Estimated by a model fitted to DFT

| Compound | Space group | Case | Functional | Result |
|---|---|---|---|---|
| 4H-SiC | P63mc | nearest-neighbour configuration of the O_i defect and an interstitial Fe atom | ML-HSE06 | fixed-charge binding energy for Fe_i(+1) + O_i(+1) → Fe_i–O_i(+2) 1.19 eV |
| monoclinic HfO2 | P21/c | S_O-C_i pair | ML-HSE06 | charge-conserving binding energy for S_O(-1) + C_i(-3) → S_O–C_i(-4) 0.61 eV |